monolayer WSe2 on an IrTe2 electrode
functional: ML-r²SCAN+rVV10 with HSE06 band edges
remark: this method failed a lab check
n-type Schottky barrier: 1.24 eV

amorphous Ca71Ba29 oxynitride with 47% N
functional: ML-r²SCAN+rVV10
remark: a learned potential made the glass
density: 3.71 g cm⁻³

Zr3Nb2CrN8 [#99]
functional: ML-r²SCAN+rVV10
predicted energy gap: 0.00 eV

Cr3Ga2Cu2Bi3O15 [#15]
functional: ML-hybrid DFT (HSE06)
predicted energy gap: 0.97 eV

a-Si0.87Y0.13O1.94
functional: an ML model of a learned potential
density: 2.52 g cm⁻³

Na2Se4O11 [#2]
functional: ML-DFT (r2SCAN)
static dielectric constant ε0: 9.2

Ti2Os4ZnSi [R-3m]
functional: ML-DFT (r2SCAN)
bulk elastic modulus: 275 GPa

La2Ti2RuO9 [C2/m], La vacancy, in the growth that favours it most
functional: ML-r²SCAN with HSE06 band edges
remark: further charges may be stable
midgap formation energy: 1.88 eV

Ag16Ga8B8TeS31 [#1], (010)-oriented surface
functional: ML-DFT (r2SCAN)
surface energy σ: 0.33 J/m^2

amorphous Ge10S47Te43
functional: ML-r²SCAN+rVV10
remark: a learned potential made the glass
Young's modulus: 16.8 GPa

SrNi2As2 [#129]
functional: ML-DFT (r2SCAN)
bulk resistivity at room temperature: 37.2 micro-ohm cm

Na2PbO3 [Cmc21]
functional: ML-hybrid DFT (HSE06)
predicted energy gap: 2.48 eV